{"compound": "crystalline Re3TiN4 on amorphous HfO2", "method": "ML-r2SCAN meta-GGA", "remark": "a learned potential made the glass; this method failed a lab check", "effective work function [eV]": 4.5}
{"compound": "Ti3BrCl7", "space_group": "P1", "method": "ML-r²SCAN+U+rVV10", "hole mass [m_e]": 8}
{"compound": "(11-20) hexagonal O₆CoPd₂ surface", "space_group": "#189", "method": "ML-RPBE", "adsorption energy of H by RPBE [eV]": -2.0}
{"compound": "trigonal Zr₅Se₆", "space_group": "#164", "system": "V(Se) migration, path: the easiest", "method": "ML-r²SCAN+rVV10 on a learned potential's paths", "migration barrier [eV]": 1.9}
{"compound": "amorphous Ta81Sn19 oxide", "method": "ML-r2SCAN meta-GGA", "remark": "a learned potential made the glass", "static dielectric constant": 18}
{"compound": "(10-12) hexagonal YPt₂In₃ surface", "space_group": "#191", "method": "ML-r2SCAN meta-GGA", "adsorption energy of H2O by r2SCAN [eV]": -0.8}
{"compound": "Ta5Si3 on N-terminated diamond(110)", "method": "ML-r²SCAN with HSE06 band edges", "remark": "this method failed a lab check", "electron barrier [eV]": 2.6}
{"compound": "amorphous Si₂₈.₅Al₈.₂Hf₂.₃O₃₄.₇N₂₆.₂", "method": "ML-r²SCAN+rVV10", "remark": "a learned potential made the glass", "Young's modulus [GPa]": 156}
{"compound": "monoclinic Hf₂PtAs", "space_group": "#11", "method": "ML-r2SCAN meta-GGA", "shear modulus [GPa]": 73}
{"compound": "LiAg3", "space_group": "P63/mmc", "method": "ML-r2SCAN meta-GGA", "bulk modulus [GPa]": 75}
{"compound": "Na2MgGe3O8", "space_group": "P21", "method": "ML-HSE06 hybrid DFT", "electronic permittivity": 2.6}
{"compound": "rhombohedral Sc₅SnAsIr₇C₃", "space_group": "#146", "method": "ML-r2SCAN meta-GGA", "plasma frequency [eV]": 2.2}
{"compound": "amorphous Si₂₇.₃Al₁₄.₁O₂₄.₆N₃₄", "method": "ML-r2SCAN meta-GGA", "remark": "a learned potential made the glass", "static dielectric constant": 8}
{"compound": "tetragonal LiYBaWN₄", "space_group": "#82", "method": "ML-r2SCAN meta-GGA", "formation energy [eV/atom]": -1.2}
{"compound": "rhombohedral La₃Mn₃Ni₂Pt₆Rh₆", "space_group": "#166", "method": "ML-r2SCAN meta-GGA", "predicted band gap [eV]": 0.0}
{"compound": "amorphous gallium-antimony-selenium-sulfur (11 at.% Ga, 17 at.% Sb, 64 at.% Se and 8 at.% S)", "method": "ML-r²SCAN+D3", "remark": "a learned potential made the glass", "formation energy [eV/atom]": -0.2}
{"compound": "trigonal Ta₅Co₃O₁₂", "space_group": "#150", "method": "ML-HSE06 hybrid DFT", "predicted band gap [eV]": 0.7}
{"compound": "a-Al₂O₃/OsPt interface", "method": "ML-r2SCAN meta-GGA", "remark": "a learned potential made the glass", "unrelaxed work of separation [J/m²]": 1.4}
{"compound": "C12H22IPSi", "space_group": "P21", "method": "ML-r²SCAN+rVV10", "predicted band gap [eV]": 4.0}
{"compound": "ScNi₂Ga/gallium phosphide (100) Schottky junction", "method": "ML-r2SCAN meta-GGA", "interface energy [J/m²]": 0.1}
{"compound": "amorphous In-Hf-Sn-O (cation ratio In:Hf:Sn = 60:30:10)", "method": "ML-r2SCAN meta-GGA", "remark": "a learned potential made the glass", "static dielectric constant": 17}
{"compound": "MgB₉N(10-11)/copper aluminum ditelluride (103)", "method": "ML-r²SCAN+rVV10 with HSE06 band edges", "valence offset (film less substrate) [eV]": -0.5}
{"compound": "cobalt(0001)/sodium fluoride (001)", "method": "ML-r²SCAN+rVV10 with HSE06 band edges", "electron barrier [eV]": 4.1}
{"compound": "Na2W2O7", "space_group": "R3m", "method": "ML-r2SCAN meta-GGA", "hole mass [m_e]": 2.6}